Estimated by a model fitted to DFT

Crystal; Functional; Remark; Result
titanium ditelluride (0001) on top of zirconium(0001); estimated r²SCAN+rVV10; -; separation work 2.01 J/m²
ZrPtGe(100) on top of NbPd3(001); estimated r²SCAN+rVV10; -; separation work 4.12 J/m²
SmRh(100) on top of strontium fluoride (111); estimated r²SCAN+rVV10; this method failed a lab check: work of separation; separation work 0.84 J/m²
LaPb3(111) on top of yttrium fluorosulfide (0001); estimated r²SCAN+rVV10; this method failed a lab check: work of separation; separation work 0.64 J/m²
SrMg(111) on top of magnesium silicide (111); estimated r²SCAN+rVV10; this method failed a lab check: work of separation; separation work 1.1 J/m²
calcium fluoride (110) on top of silver iodide (100); estimated r²SCAN+rVV10; -; separation work 0.3 J/m²
I4/mcm W2B(001) on Fd-3m LaRu2(100); estimated r²SCAN+rVV10; -; separation work 4.65 J/m²
cadmium(10-11) on top of niobium diselenide (0001); estimated r²SCAN+rVV10; -; separation work 0.88 J/m²
Ir(111) on TiSi-ended Ti5Si3(10−11) (Mn5Si3 structure); estimated r²SCAN+rVV10; this method has passed no lab check, and failed one on pairs that react; ideal work of separation (W_sep) 5.17 J/m²
TaNi2(110) on top of BaAgP(11-20); estimated r²SCAN+rVV10; this method failed a lab check: work of separation; separation work 2.32 J/m²
manganese antimonide (10-10) on top of tantalum arsenide (101); estimated r²SCAN+rVV10; -; separation work 2.02 J/m²
lithium(110) on top of lithium niobite (0001); estimated r²SCAN+rVV10; this method failed a lab check: work of separation; separation work 1.01 J/m²
LaGa2(0001) on top of Zr3O(0001); estimated r²SCAN+rVV10; -; separation work 3.38 J/m²
Pm-3m TbMg(100) on I-4 Zr3Te(100); estimated r²SCAN+rVV10; -; separation work 2.38 J/m²
Sr2Nb5O9(001) on top of dizirconium silicide (001); estimated r²SCAN+rVV10; -; separation work 2.82 J/m²
gold(110) on top of scandium trialuminide (111); estimated r²SCAN+rVV10; -; separation work 2.91 J/m²